Estimates from a network trained on simulations for real and hypothetical materials (not first-principles results).

| Compound | Method | Remark | Electron barrier [eV] |
|---|---|---|---|
| Ag3Sn(100) [Pmmn]/PbZrO3(001) [Pbam] | ML-r2SCAN+rVV10 with HSE06 band edges | this method failed a lab check | 1.10 |
| R-3m PdCoO2(0001) on C2/m As2Te3(201) | ML-r2SCAN+rVV10 with HSE06 band edges | this method failed a lab check | 0.20 |
| Fm-3m Pt(111) on R-3m KDyS2(0001) | ML-r2SCAN+rVV10 with HSE06 band edges | this method failed a lab check; 4f levels left out | 2.95 |
| P63/mmc Ti2InN(0001) on Fm-3m PbSe(100) | ML-r2SCAN+rVV10 with HSE06 band edges | this method failed a lab check | 0.04 |